Estimates from a network trained on simulations for real and hypothetical materials (not first-principles results):

Calculations on Al2O3 covered by largely disordered Mo3La, with 4.5 O/nm² at the interface with ML-r²SCAN (remark: a learned potential made the glass; this method failed a lab check) yield an effective gate work function φm,eff of 3.29 eV.
With ML-r²SCAN, we obtain for a-In2O3-Ga2O3-ZnO (24.6 mol% ZnO and 19.3 mol% Ga2O3, balance In2O3) (remark: a learned potential made the glass) a low-frequency dielectric constant of 15.0.
With ML-r2SCAN+rVV10 with HSE06 band edges, we obtain for S-site Cl in monoclinic BiScS3 (P21/m) (remark: further charges may be stable) a (+1/0) level relative to the valence band maximum of 1.77 eV.
With ML-r2SCAN+rVV10, we obtain for triclinic C8H8AgF3N4O3Te (P-1) a bulk modulus of 18.3 GPa.